Estimated by a model fitted to DFT

[estimated HSE06] wurtzite GaN, nearest-neighbor pair of a N atom at an interstitial site and C in place of one N atom: association energy for C_N(-1) + N_i(+1) → C_N–N_i(0) = 1.38 eV
[ML-estimated HSE06] monoclinic ZrO2 (P21/c), In on the Zr sublattice as a nearest neighbour of Ge at a site normally held by Zr: binding energy (positive if they attract) (Fermi level at the conduction band's bottom) = -0.18 eV